ML estimates for possibly hypothetical materials (not first-principles results).

With ML-r2SCAN+U, we obtain for Y$_{2}$Al$_{5}$MoP$_{2}$O$_{19}$ (#164) (at a temperature of 300 K) a percentage contribution of tunneling to thermal conductivity of 11.9.
Calculations on SrGe(AsO$_{4}$)$_{2}$ (#12) with ML-r2SCAN + spin-orbit coupling yield a conduction band spin-splitting energy of 0.0 meV.
Calculations on RbV$_{3}$Br$_{4}$O$_{6}$ (#167) with ML-r2SCAN+rVV10 shifted to the HSE06 gap yield a direct absorption onset at α = 1 μm⁻¹ of 2.17 eV.
With ML-r2SCAN+rVV10, we obtain for Ba$_{2}$SrPd (#71) a minimum plasma energy ħω_p of 1.68 eV.
Calculations on Ca$_{3}$Ga$_{3}$Au (#12) with ML-r2SCAN meta-GGA yield a theoretical density of 5.18 g/cm^3.
Calculations on R-3c Ni3C(01-12) on Pnma NaMgF3(010) with ML-r2SCAN+rVV10 yield a smallest cross-interface atomic separation of 2.08 Å.
With ML-r2SCAN meta-GGA, we obtain for Zr$_{5}$CuRu$_{4}$ (#123) a density of states at the Fermi level of 0.384 per eV per atom.
Calculations on MnLaPt$_{8}$Ni$_{2}$ (#191) with ML-r2SCAN meta-GGA yield an interband imaginary permittivity ε″ at 5 eV of 6.36.